Estimates, from a fitted model

Table. ML-estimated band-gap energy [eV].
SrMgGeS<sub>4</sub> = 3.30
KAlSiS<sub>4</sub> = 4.33
CsLa<sub>0.95</sub>Ti<sub>0.05</sub>HgO<sub>3</sub> = 3.27
K2LiLaSiO5 = 6.14
KGdZnTe<sub>3</sub> = 1.98
Ge<sub>0.5</sub>Si<sub>0.5</sub>O<sub>2</sub> = 6.80
As<sub>21</sub>In<sub>32</sub>Ir<sub>6</sub> = 0.47
O0.02C0.98F4 = 10.19
ScFeAg<sub>2</sub>O<sub>4</sub> (space group P-3m1, #164) = 2.43
Cs4SiTe4O16 = 3.16
Li<sub>0.1</sub>Na<sub>0.9</sub>AsSe<sub>2</sub> = 1.72
Ba<sub>2</sub>ZrCu<sub>1.9</sub>Ag<sub>0.1</sub>Se<sub>5</sub> = 1.15
SbAs<sub>2</sub>SN<sub>3</sub>Cl<sub>10</sub> = 2.92
AsPd3S5F = 1.55
C<sub>20.68</sub>S<sub>1.32</sub>H<sub>13</sub> = 2.15
In<sub>0.995</sub>Se<sub>0.4975</sub>S<sub>0.4975</sub>B<sub>0.01</sub> = 1.54
BaLi2GeO4 = 5.62
zirconium nitride fluoride = 3.14
Ca<sub>9</sub>Ni<sub>6</sub>N<sub>10</sub> = 0.77
CaSnAg<sub>2</sub>Se<sub>4</sub> = 1.29
Pr0.84Bi1.16Ru2O6.94 = 0.14
Ca<sub>2</sub>SnIrO<sub>6</sub> = 0.91
Dy<sub>3</sub>Ga<sub>2</sub>N<sub>5</sub> = 2.70
CsY2NbO6 = 4.08